According to ML-HSE06 with spin–orbit coupling, InP/AlAs on In0.75Al0.25P(001) (remark: this method failed a lab check) has a conduction-band edge of AlAs above that of InP of 0.32 eV.
According to an ML model of the study of a defect (r²SCAN+rVV10, against HSE06's band edges), indium at an interstitial site (In_i) in Cu2MgSiTe4 (space group Pc) (remark: further charges may be stable) has a defect formation energy E$_{f}$ (E$_{F}$ at midgap, most favorable chemical potentials) of 2.47 eV.
According to ML-r²SCAN+rVV10, intermetallic Mg$_{5}$Ga$_{6}$Ag$_{5}$ (space group Pm-3m) has a bulk modulus of 70 GPa.
At the ML-r2SCAN level, amorphous Al56Fe20B19Si5 (remark: a learned potential made the glass; the modulus is about 15% above a fully relaxed glass's) shows a Young's modulus (Y) of 137 GPa.
According to an ML model of a dielectric-dependent hybrid with spin–orbit coupling, the Sr$_{0.5}$Ca$_{0.5}$Zr$_{0.25}$Ti$_{0.75}$O$_{3}$/KSb$_{0.5}$Ta$_{0.5}$O$_{3}$ interface, strained to SrTiO$_{3}$ (001) (remark: this method failed a lab check) has a conduction-band edge of KTa$_{0.5}$Sb$_{0.5}$O$_{3}$ above that of Sr$_{0.5}$Ca$_{0.5}$Zr$_{0.25}$Ti$_{0.75}$O$_{3}$ of 0.92 eV.
At the ML-r2SCAN level, the (11-2) surface of Fe6C2Al (space group C2/m) shows a workfunction of 4.72 eV.
According to ML-r2SCAN, RuMo on top of Al$_{2}$O$_{3}$ (remark: a learned potential made the glass) has an unrelaxed work of separation of 2.13 J/m².
According to an ML model of a calculation of effective masses (r²SCAN on HSE06's structure, without spin-orbit coupling), TiGeO4 (space group I41/amd) has a direction-averaged hole mass of 2.34 m₀.
According to ML-r²SCAN, quasi-harmonic to first order, titanium molybdenum nitride (TiMoN) (space group P4/nmm) has a r²SCAN orientation-averaged coefficient of linear thermal expansion at 300 K of 6.0 ×10⁻⁶ K⁻¹.
According to ML-r2SCAN, Ba2MoO5 (space group I4cm) has a shear modulus of 25.1 GPa.
At the ML-r2SCAN level, In$_{3}$SbS$_{4}$ (space group R-3m) shows an electrical resistivity at 300 K of 115 micro-ohm cm.
According to ML-r2SCAN, a dilute Cu solute in Ir (space group Fm-3m) has an E$_{sol}$ relative to the pure solute element of 0.48 eV.